Q: What does ML-r²SCAN+rVV10 shifted to the HSE06 gap give for C8H8Cl2S4Mg [Ccce]?
A: The Abbe number is 20.9.

Q: What does ML-r²SCAN+rVV10 shifted to the HSE06 gap give for Tl2CdBr2Cl2 [Ama2]?
A: The Abbe number is 18.9.

Q: What does ML-r²SCAN+U shifted to the HSE06 gap give for SnAl2TeO6 [C2/c]?
A: The Abbe number is 19.8.

Q: What does ML-r²SCAN+U+rVV10 shifted to the HSE06 gap give for Sr3Pb3VTe8 [P-3m1]?
A: The Abbe number is 7.7.

Q: What does ML-r²SCAN+U+rVV10 shifted to the HSE06 gap give for RbTlMnCl4 [P21/m]?
A: The Abbe number is 30.1.

Task: estimate the ML-r²SCAN shifted to the HSE06 gap result for Na3TlI6 [R-3].
Answer: Abbe number 6.10

Q: What does ML-r²SCAN+rVV10 shifted to the HSE06 gap give for Sb2MoOsPbO11 [P1]?
A: The Abbe number is 9.3.

Q: What does ML-r²SCAN+U shifted to the HSE06 gap give for Sr14CoMnO16 [Pmmm]?
A: The Abbe number is 26.7.

Q: What does ML-r²SCAN+rVV10 shifted to the HSE06 gap give for C5F11ClN4O [P21]?
A: The Abbe number is 47.0.

Task: estimate the ML-r²SCAN+rVV10 shifted to the HSE06 gap result for P4Ba6O6 [P-1].
Answer: Abbe number 8.0

Q: What does ML-r²SCAN+rVV10 shifted to the HSE06 gap give for RbThSe2F [P21/m]?
A: The Abbe number is 12.9.

Q: What does ML-r²SCAN shifted to the HSE06 gap give for Cs3BF6 [R-3]?
A: The Abbe number is 100.

Q: What does ML-r²SCAN+rVV10 shifted to the HSE06 gap give for Rb2(SH)I [P21/m]?
A: The Abbe number is 28.0.

Task: estimate the ML-r²SCAN shifted to the HSE06 gap result for Ba2Sr4Nb6O21 [P21].
Answer: Abbe number 25.9

Task: estimate the ML-r²SCAN+rVV10 shifted to the HSE06 gap result for Cs8Tl2Re3Se4Cl7 [Cmmm].
Answer: Abbe number 9.4

Task: estimate the ML-r²SCAN+U shifted to the HSE06 gap result for Ba2HgSrCr2F14 [C2/c].
Answer: Abbe number 63

Q: What does ML-r²SCAN+U+rVV10 shifted to the HSE06 gap give for Na2MgO2 [I4/mmm]?
A: The Abbe number is 26.5.

Task: estimate the ML-r²SCAN+rVV10 shifted to the HSE06 gap result for (ClH4)2S2O8 [P21/c].
Answer: Abbe number 59.5

Q: What does ML-r²SCAN+U shifted to the HSE06 gap give for Zn3CoTe4 [C2/m]?
A: The Abbe number is 8.0.

Q: What does ML-r²SCAN+U shifted to the HSE06 gap give for BaCoAuO6 [C2]?
A: The Abbe number is 7.0.

Q: What does ML-r²SCAN shifted to the HSE06 gap give for K4Ce3O7(O2) [Cm]?
A: The Abbe number is 19.2.

Task: estimate the ML-r²SCAN+U shifted to the HSE06 gap result for K2SrMnV2O8 [P-3m1].
Answer: Abbe number 22.7

Task: estimate the ML-r²SCAN+rVV10 shifted to the HSE06 gap result for Cs2RbTlBr4 [P2/m].
Answer: Abbe number 26.9

Q: What does ML-r²SCAN+rVV10 shifted to the HSE06 gap give for Rb2AlAsH6 [Pc]?
A: The Abbe number is 19.5.